{"formula": "GaMg3N", "sg": "Cmcm, orthorhombic", "xc": "ML-r²SCAN", "maximum phonon wavenumber [cm^-1]": 552}
{"formula": "O7Pt2Sc2", "sg": "Fd-3m, cubic", "xc": "ML-r²SCAN", "maximum phonon wavenumber [cm^-1]": 761}
{"formula": "FeMn6Rh", "sg": "Pm, monoclinic", "xc": "ML-r²SCAN", "maximum phonon wavenumber [cm^-1]": 283}
{"formula": "TaRu2", "sg": "Fd-3m", "xc": "ML-r²SCAN", "maximum phonon wavenumber [cm^-1]": 287}
{"formula": "CaAl2Ge2O8", "sg": "P-3", "xc": "ML-r²SCAN", "maximum phonon wavenumber [cm^-1]": 1037}
{"formula": "Li2N2Si", "sg": "I-42d, tetragonal", "xc": "ML-r²SCAN", "maximum phonon wavenumber [cm^-1]": 1001}
{"formula": "HgCdSe2", "sg": "P3m1", "xc": "ML-r2SCAN+rVV10", "maximum phonon wavenumber [cm^-1]": 198}
{"formula": "NaPt2S3", "sg": "P1, triclinic", "xc": "ML-r2SCAN+rVV10", "maximum phonon wavenumber [cm^-1]": 398}
{"formula": "BiBrCaO2", "sg": "P2_1/m, monoclinic", "xc": "ML-r²SCAN", "maximum phonon wavenumber [cm^-1]": 593}
{"formula": "Co2Ge3Sc3", "sg": "Cmcm, orthorhombic", "xc": "ML-r²SCAN", "maximum phonon wavenumber [cm^-1]": 305}
{"formula": "AgAsS4", "sg": "C2/c, monoclinic", "xc": "ML-r2SCAN+rVV10", "maximum phonon wavenumber [cm^-1]": 472}
{"formula": "Se3SnSr2", "sg": "P-3m1, trigonal", "xc": "ML-r2SCAN+rVV10", "maximum phonon wavenumber [cm^-1]": 195}
{"formula": "Co2CuGe3", "sg": "P2_1/c, monoclinic", "xc": "ML-r²SCAN", "maximum phonon wavenumber [cm^-1]": 314}
{"formula": "HfMgN3Sc", "sg": "C2/m, monoclinic", "xc": "ML-r²SCAN", "maximum phonon wavenumber [cm^-1]": 701}
{"formula": "MoO6Sr2Ti", "sg": "I4/mmm, tetragonal", "xc": "ML-r2SCAN+U", "maximum phonon wavenumber [cm^-1]": 835}
{"formula": "As6Ba3P2Si2", "sg": "Pnnm, orthorhombic", "xc": "ML-r²SCAN", "maximum phonon wavenumber [cm^-1]": 481}
{"formula": "Ag14K2O14Pb3", "sg": "Immm, orthorhombic", "xc": "ML-r²SCAN", "maximum phonon wavenumber [cm^-1]": 560}
{"formula": "AgAmBiLa2LiO12", "sg": "P-31c, trigonal", "xc": "ML-r²SCAN", "maximum phonon wavenumber [cm^-1]": 697}
{"formula": "KNbSe2", "sg": "Cm, monoclinic", "xc": "ML-r2SCAN+rVV10", "maximum phonon wavenumber [cm^-1]": 294}
{"formula": "Cl2Rb", "sg": "I4/mmm, tetragonal", "xc": "ML-r2SCAN+rVV10", "maximum phonon wavenumber [cm^-1]": 329}
{"formula": "Ti2N", "sg": "Pbcn", "xc": "ML-r²SCAN", "maximum phonon wavenumber [cm^-1]": 629}
{"formula": "Cu2MgNiSeS3", "sg": "Cm", "xc": "ML-r²SCAN", "maximum phonon wavenumber [cm^-1]": 369}
{"formula": "LaO3V", "sg": "P1, triclinic", "xc": "ML-r2SCAN+U", "maximum phonon wavenumber [cm^-1]": 693}
{"formula": "Ag2Ba2Bi4O4Pb7", "sg": "I4mm, tetragonal", "xc": "ML-r2SCAN+rVV10", "maximum phonon wavenumber [cm^-1]": 411}